Machine-learning estimates, not calculations

compound & space group & system & functional & remark & result \\
\hline
HfO2 & - & mobile interstitial Ag in the 0 charge state, monoclinic & ML-estimated r2SCAN & - & rate-limiting migration barrier 2.08 eV \\
HfZrO4 & Pc & Zn_Hf-V_Zr complex, an ordered alloy & surrogate HSE06 & - & binding energy (positive if they attract) (Zn_Hf(-2) + v_Zr(0) → Zn_Hf–v_Zr(-2)) 0.79 eV \\
monoclinic ZrO2 & - & complex of a silicon atom occupying a zirconium site and a Fe_i interstitial & surrogate HSE06 & - & equilibrium binding energy at mid-gap 0.96 eV \\
CdTe & - & Pt_int in the +1 charge state, zinc-blende & surrogate r2SCAN & - & migration barrier 0.5 eV \\
c-In2O3 & - & nearest-neighbour pair of C substituting for In and one Al atom in place of a host In atom & ML-predicted HSE06 & shallow levels aren't counted & +3/+2 thermodynamic level (from VBM) 0.21 eV \\
Si & Fd-3m & migration of interstitial Hf, diamond-cubic, charge +2 & ML-predicted HSE06 & - & kinetic barrier to long-range diffusion 2.07 eV \\
zinc-blende GaAs & F-43m & complex of an arsenic atom occupying a gallium site and substitutional indium on the gallium sublattice & estimated HSE06 & - & binding energy at E_F = mid-gap 0.03 eV \\
Al2O3 & R-3c & Nb(i) [+2], corundum & ML-r2SCAN & - & migration energy 3.07 eV \\
zinc-blende InP & - & nearest-neighbor pair of an Y_In substitution and oxygen substituting for phosphorus & ML-estimated HSE06 & shallow levels aren't counted & CBM-referenced depth of ε(+1/0) 0.24 eV \\
hafnon, HfSiO4 & - & Sc occupying one Hf site in the first coordination shell of one Be atom in place of a host Si atom & ML-predicted HSE06 & - & pair binding energy at total charge -3 -0.76 eV \\
cubic BN & - & single Ni interstitial directly beside a single C atom replacing N & surrogate HSE06 & shallow levels aren't counted & thermodynamic 0/-1 level above the valence band 4.34 eV \\
rhombohedral LaAlO3 & R-3c & Sc_Al substitutional defect and B at a site normally held by La on neighbouring sites & ML-HSE06 & - & charge-neutral pair binding energy 0.45 eV \\
crystalline InGaZnO4, with Ga and Zn ordered in rows & - & Zn at a site normally held by Ga paired with Zn at an interstitial site at nearest-neighbour distance & surrogate HSE06 & - & neutral complex dissociation energy 3.77 eV \\
wurtzite GaN & - & Hf_Ga-W_Ga complex & ML-predicted HSE06 & - & complex binding energy for total charge +1 0.29 eV \\
monoclinic Ga2O3 & - & Ge substituting for Ga and one La atom in place of a host Ga atom on neighbouring sites & ML-estimated HSE06 & - & binding energy (attraction positive) for Ge_Ga(+1) + La_Ga(+1) → Ge_Ga–La_Ga(+2) -0.14 eV \\
4H-SiC & - & Bi at a C site next to Ni in place of one C atom & ML-predicted HSE06 & - & stabilization energy of the pair in Bi_C(-1) + Ni_C(-1) → Bi_C–Ni_C(-2) 0.79 eV \\